Estimates, from a fitted model

# ML-estimated elastic constant C11 [GPa]; ML-estimated volume per atom [Å³ per atom]
Mg3Al2Ge3O12, 273, 9.87
TmIn3Ni2Ir2, 201, 17.38
RbMg2CdPb2F15, 75, 14.52
Pd0.8In0.2, 216, 15.50
Rb4Ni3SnI12, 24.7, 38.3
Yb0.9Ce0.1, 27.6, 40.1
Eu9Ga7In2P15, 114, 23.4
VCrS4, 145, 17.39
CuPtO3, 263, 11.00
R-3m MgCrO2, 271, 10.19
PNbV, 356, 14.07
BaZn, 38.9, 34.8
BeSn2Se5, 50.1, 25.6
Si31Ni17, 195, 13.09
Ni0.6Cu0.4, 252, 11.22
Rb2NaInCl6, 38.2, 28.0